Estimates, from a fitted model

# ML-estimated hardness [GPa]
Ca3InO 3.81
Hf2MgC (P6_3/mmc, no. 194) 4.80
Fe3.135K0.165N 7.9
NbH5 2.95
As8Sr11 2.13
Mn2B2Pt 9.9
MgSiN1.98B0.02Yb0.02O0.03 (Pna2_1, no. 33) 17.3
CuCoLiPt 3.30
ZrC2 18.6
V2B 21.7
Dy2PbC (P6_3/mmc, no. 194) 2.30
Gd6P 1.67
Ag0.7Ge0.3 2.78
Hg2.97Si0.03S2Cl2 (I2_13, no. 199) 0.482
Na14Sr2O9 2.57
Nd2NiGe3 4.18
Na0.2Eu0.8 0.280
Gd3AlC3 6.1
AsPd 3.34
O1.015P1.5As0.5 4.93
EuCuLuS3 2.40
YbZn2Sn2 2.65
Ag1.99Cu0.01Mg0.93Fe0.07SnS4 (I-4, no. 82) 1.96
ScN6 2.19